Machine-learning estimates, not calculations

compound & functional & remark & work of separation [J/m²] \\
\hline
YGe3(001) grown on KZnF3(100) & ML-predicted r²SCAN+rVV10 & this method failed a lab check: work of separation & 1 \\
PtGe(001) grown on AlGaAs2(100) [zincblende (110)] & ML-predicted r²SCAN+rVV10 & this method failed a lab check: work of separation & 1.3 \\
La2BiO2(101) grown on PrHg(110) & ML-predicted r²SCAN+rVV10 & - & 1.5 \\
Cmce CoGe2(110) on P42/mnm IrO2(101) & ML-predicted r²SCAN+rVV10 & - & 2.8 \\
HfSe3(10-1) grown on t-HfO2(001) & ML-predicted r²SCAN+rVV10 & - & 0.8 \\
Au(110) grown on Ag2BaSnS4(001) & ML-predicted r²SCAN+rVV10 & this method failed a lab check: work of separation & 0.9 \\
P63/mmc Dy(0001) on I41md NbAs(101) & ML-predicted r²SCAN+rVV10 & - & 3.6 \\
Mo(110) on Y-ended YB2(0001) (aluminium diboride structure) & ML-predicted r²SCAN+rVV10 & this method has passed no lab check, and failed one on pairs that react & 3.2 \\
CdF2(111) grown on Cs2ZrCl6(111) & ML-predicted r²SCAN+rVV10 & - & 0.4 \\
MoSi2(110) grown on Pt3Ge2(101) & ML-predicted r²SCAN+rVV10 & - & 2.8 \\
AcH2(111) grown on trigonal GeO2(10-10) & ML-predicted r²SCAN+rVV10 & this method failed a lab check: work of separation & 3.6 \\
SrHCl(001) grown on SrHfO3(010) & ML-predicted r²SCAN+rVV10 & - & 0.7 \\
ScAl3(110) grown on CoAsS(010) & ML-predicted r²SCAN+rVV10 & this method failed a lab check: work of separation & 2.2 \\
P63/mmc Tc(10-11) on Cmcm ZrSi(010) & ML-predicted r²SCAN+rVV10 & - & 5 \\
I4/mcm Hf2Si(001) on Im-3m Nb(100) & ML-predicted r²SCAN+rVV10 & - & 4.8 \\
NbGa3(101) grown on HfRu(110) & ML-predicted r²SCAN+rVV10 & - & 3.7 \\
TiAl(101) on LaScO3(010) (orthorhombic perovskite structure) & ML-predicted r²SCAN+rVV10 & this method failed a lab check: a work of adhesion's change between two substrates & 1.8 \\
Ca(111) grown on CaMoO4(101) & ML-predicted r²SCAN+rVV10 & this method failed a lab check: work of separation & 1.4 \\
Re(10-11) grown on Nb3Si2(100) & ML-predicted r²SCAN+rVV10 & - & 4.8 \\
F-43m GaSb(110) on F-43m GaN(110) & ML-predicted r²SCAN+rVV10 & - & 1.3 \\
Ti2InN(0001) grown on ZrSiSe(001) & ML-predicted r²SCAN+rVV10 & - & 2.7 \\
Tl(0001) coating on SiC(10−10) (4H structure) & ML-predicted r²SCAN+rVV10 & this method failed its lab check & 1.6 \\
La(001) on La2SiO5(−101) (X1 oxyorthosilicate structure) & ML-predicted r²SCAN+rVV10 & this method failed a lab check: a work of adhesion's change between two substrates & 1.1 \\
Ag2F(10-10) grown on ThGe(100) & ML-predicted r²SCAN+rVV10 & - & 2.2 \\
PaAs(100) grown on MgSb2O6(100) & ML-predicted r²SCAN+rVV10 & this method failed a lab check: work of separation & 4.1 \\
SrNb4O6(001) grown on tetragonal PbTiO3(210) & ML-predicted r²SCAN+rVV10 & this method failed a lab check: work of separation & 2.1 \\
CrB4(001) grown on SrGa4O7(100) & ML-predicted r²SCAN+rVV10 & this method failed a lab check: work of separation & 2.5 \\
TmTl(110) grown on Ru(0001) & ML-predicted r²SCAN+rVV10 & - & 3.4 \\
VNi3(001) grown on Ti(10-10) & ML-predicted r²SCAN+rVV10 & - & 5.3 \\
Bi2Ru2O7(100) grown on MgSiN2(010) & ML-predicted r²SCAN+rVV10 & this method failed a lab check: work of separation & 2.3 \\
Ho(0001) grown on NdAlO3(0001) & ML-predicted r²SCAN+rVV10 & this method failed a lab check: work of separation & 2.2 \\
ThRh3(111) grown on Ge(110) & ML-predicted r²SCAN+rVV10 & this method failed a lab check: work of separation & 3.1 \\